All values below are estimates from a machine-learned model of what the named method would give, not calculations or measurements. Some random noise has been added.

The surrogate HSE06 functional places the incremental interstitial binding energy for silicon containing a single Ti interstitial attached to the vacancy-dopant cluster P2V (remark: all defects neutral) at 2.6 eV.
For As substituting for Si sitting between the Ni2B (relaxed from COD 1511265) film and the Si(111) surface (remark: an idealized interface), surrogate r2SCAN gives the interface segregation energy as -0.9 eV.
The surrogate HSE06 result for the complex binding energy (sum of the two neutral formation energies minus that of the neutral pair) of a single N atom replacing Ge immediately neighbouring one F atom in an interstitial position in SiGe, ordered as zinc blende (the real alloy is random) is 3.1 eV.
Question: For interstitial Zn at the interface of amorphous Si0.6Ca0.4O1.16N0.29 on SiGe(001) (remark: an idealized interface; a learned potential made the glass), what is the segregation energy (final minus initial energy as the dopant leaves the semiconductor interior for the best interface site) in surrogate r2SCAN? Answer: about -2.0 eV.
At the surrogate HSE06 level, the stepwise interstitial binding energy for a vacancy decorated with two As on adjacent substitutional sites in germanium after capturing an extra Cr atom between lattice sites (remark: all defects neutral) is 2.92 eV.
According to surrogate HSE06, the pairwise binding energy for Ru on the Ge sublattice next to the Cd-on-Ge substitution in GeO2 (P42/mnm) (remark: all defects neutral) equals 1.3 eV.
For P at a site normally held by Si at the plane of contact between ScNi2Ga (relaxed from COD 1523490) and Si(001) (remark: an idealized interface), we find the surrogate r2SCAN interfacial segregation energy (energy at the preferred interface site, taking the semiconductor interior as zero) to be -1.1 eV.
For La(111) on Hf-ended HfB2(0001) (aluminium diboride structure) with 3.9e14 P atoms per square centimetre trapped beneath the film (remark: this method has passed no lab check, and failed one on pairs that react), the relaxed film-substrate work of separation at the surrogate r2SCAN+rVV10 level of theory is 3.1 J/m2.
Note on the interface between Na(110) and fluorite-type SrF2(111) containing 1.00 ML of O (remark: not checked against measurements): relaxed interfacial work of separation with surrogate r2SCAN is about 0.68 J/m2.
Surrogate r2SCAN | Tl(0001) in contact with B-ended CuAl2-type W2B(001) across an interface containing 2.4 atoms/nm² of C (remark: not checked against measurements) | relaxed separation work | 1.0 J/m2
We consider the As4V complex in silicon, for which the surrogate HSE06 total binding energy (neutral cluster relative to all its separate neutral parts, positive if bound) is about 7.06 eV.
For the defect in germanium made by adding one Na atom in an interstitial position to a vacant site bordered by two B in substitutional positions (remark: all defects neutral), surrogate HSE06 gives the incremental interstitial binding energy as 3.00 eV.
